# A fitted model's guesses for possibly hypothetical materials

[ML-r2SCAN] Hf2Nb5Ga2Sb5 [P1, No. 1]: unscreened plasma frequency = 2.10 eV
[ML-r2SCAN] NbCrNi14 [P4/mmm]: unscreened plasma frequency = 2.90 eV